Wherever a method is named below, the value is a machine-learned estimate of what it would give, not a calculation or measurement. Some random noise has been added.

The estimated HSE06 number for the pairing energy (isolated neutral defects minus neutral pair, positive if bound) of the 1NN complex of the C-on-Si substitution with Fe occupying one Ge site in SiGe is about 0.7 eV.
Q: What is the estimated HSE06 overall binding energy for a single ZnGa3V defect in germanium (remark: all defects neutral)? A: 2.5 eV.
The estimated HSE06 data give the sequential binding energy (energy with which the preformed neutral cluster holds one further neutral interstitial) for an extra W atom between lattice sites held at the dopant-decorated vacancy Se4V in germanium as 1.81 eV.
The estimated HSE06 result for the neutral-state binding energy of Au on a host lattice site in the first coordination shell of an interstitial N atom in Ge is 0.8 eV.
If you need the incremental interstitial binding energy for the vacancy-centred Ga2V cluster in germanium after capturing one Fe atom in an interstitial position (remark: all defects neutral), estimated HSE06 gives 3.1 eV.
For the total binding energy (fully separated minus clustered, neutral charge states throughout) for the Bi2Sn2V complex in Si, the estimated HSE06 value is about 5.1 eV.
System: Si (Fd-3m) containing an extra Cr atom between lattice sites attached to the dopant-decorated vacancy Ge2V (remark: all defects neutral); functional: estimated HSE06; stepwise interstitial binding energy: 3.3 eV.
In the case of a complex of Sr at a site normally held by Ge and interstitial Cu at nearest-neighbour separation in germanium, the neutral-state binding energy from estimated HSE06 is 2.0 eV.
Our estimated HSE06 estimate of the defect-pair binding energy for one H atom in place of a host Ge atom with Pt occupying one Ge site as its nearest neighbour in germanium (remark: all defects neutral) is about 1.6 eV.
Our estimated HSE06 estimate of the interstitial trapping energy (energy before capture minus energy after, neutral charge states throughout) for a single Cu interstitial trapped by a dopant-vacancy complex of composition MgV in Ge is 2.5 eV.
If you need the cluster binding energy (isolated neutral vacancy and dopants minus the neutral cluster) for a vacant site bordered by two Se and two Ge in substitutional positions in silicon, estimated HSE06 gives 6.3 eV.
